Estimates, from a fitted model

For each compound: ML-estimated band gap [electron volts]; ML-estimated energy of formation [eV/atom]; ML-estimated Debye temperature Θ_D [kelvins]; ML-estimated static relative permittivity; ML-estimated bulk modulus [gigapascals]
CrGe2 is 0.36 -0.04 467 55 118
AlAg2PdI3Cl4 is 1.9 -0.81 127 5.9 15.3
BiOF0.48Br0.52 is 2.9 -1.55 194 46.6 58
Ce2TlS8Ag3Sn2 is 1.5 -1.00 219 20.4 48.0
In0.1Ga0.9AgSe2 is 1.7 -0.51 197 9.8 51
Cd0.8Ni0.2S is 1.9 -0.66 229 10.9 63
Pr0.5La0.5N is 1.3 -1.62 353 63 120
RbTiP0.25As0.75O5 [Pna21] is 3.3 -2.48 437 16.5 80